ML estimates for real and hypothetical materials:

At the ML-r2SCAN+rVV10 and r2SCAN level, Ce8Ag8Te8SeS7 [R-3m] shows a Fröhlich coupling constant α for electrons of 3.59.

According to ML-r2SCAN, Th2NbInC6N8 [P2/m] has a Fröhlich coupling constant α for electrons of 3.28.

At the ML-r2SCAN+rVV10 and r2SCAN level, BaSrSeTe [R3m] shows a Fröhlich coupling constant α for electrons of 1.70.

At the ML-r2SCAN level, Pr3ONSe2 [C2/m] shows a Fröhlich coupling constant α for electrons of 2.15.

According to ML-r2SCAN+rVV10 and r2SCAN, CdN2 [P21/c] has a Fröhlich coupling constant α for electrons of 1.15.

According to ML-r2SCAN, ScIn7N8 [Cm] has a Fröhlich coupling constant α for electrons of 0.256.

At the ML-r2SCAN+rVV10 and r2SCAN level, Al4Se3SO2 [Imm2] shows a Fröhlich coupling constant α for electrons of 1.02.

At the ML-r2SCAN+rVV10 and r2SCAN level, BaLa2S4 [Pnma] shows a Fröhlich coupling constant α for electrons of 1.90.